Machine-learning estimates, not calculations

[surrogate r2SCAN+rVV10] orthorhombic Ti3B4(001)/half-Heusler DyNiSb(100) (remark: this method failed a lab check: work of separation): interface separation energy = 2.67 J/m²
[surrogate r2SCAN+rVV10] interface between Re(0001) and RuO2(100) (remark: this method has passed no lab check, and failed one on pairs that react): work of interfacial separation per unit area = 3.71 J/m²
[surrogate r2SCAN+rVV10] cubic CoSi(100)/orthorhombic Zr3AlN(001): interface separation energy = 3.55 J/m²
[surrogate r2SCAN+rVV10] Pm-3m HoHg(110) on Fd-3m Ti2C(110): interface separation energy = 3.18 J/m²
[surrogate r2SCAN+rVV10] hexagonal WN(0001)/tetragonal Sn(101): interface separation energy = 3.29 J/m²
[surrogate r2SCAN+rVV10] Heusler Co2FeSi(111)/hexagonal AlB2(0001): interface separation energy = 4.12 J/m²
[surrogate r2SCAN+rVV10] I4/mmm MoSi2(101) on C2/m Pt3Si(11-1): interface separation energy = 3.79 J/m²
[surrogate r2SCAN+rVV10] orthorhombic ScAlN2(110) [wurtzite (10-10)]/cubic SrTiO3(110): interface separation energy = 1.55 J/m²
[surrogate r2SCAN+rVV10] orthorhombic SiSe2(100)/tetragonal AgGaS2(103): interface separation energy = 0.24 J/m²
[surrogate r2SCAN+rVV10] cubic TiN(100)/tetragonal TiH2(101): interface separation energy = 1.54 J/m²
[surrogate r2SCAN+rVV10] cubic CeO2(110)/tetragonal AgAuF4(110): interface separation energy = 1.14 J/m²
[surrogate r2SCAN+rVV10] C15 YPt2(110)/CsCl-type NdZn(110): interface separation energy = 3.06 J/m²
[surrogate r2SCAN+rVV10] P6/mmm LaCu2(0001) on Cmc21 Ag5SbS4(010) (remark: this method failed a lab check: work of separation): interface separation energy = 2.13 J/m²
[surrogate r2SCAN+rVV10] cubic RuAl(110)/fluorite-type NiSi2(111): interface separation energy = 3.52 J/m²
[surrogate r2SCAN+rVV10] bcc V(110)/wurtzite CuI(11-20) (remark: this method failed a lab check: work of separation): interface separation energy = 1.82 J/m²
[surrogate r2SCAN+rVV10] Pm-3m TaIr3(111) on Fm-3m SrF2(111) (remark: this method failed a lab check: work of separation): interface separation energy = 0.73 J/m²